ML estimates for possibly hypothetical materials

Formula; Symmetry; Theory; Result
VZrMg14; Amm2; ML-DFT (r2SCAN); interband ε2 (3 eV) 7.65
NaHgF4; I4/mcm; ML-DFT (r2SCAN); electron Frohlich coupling 9.5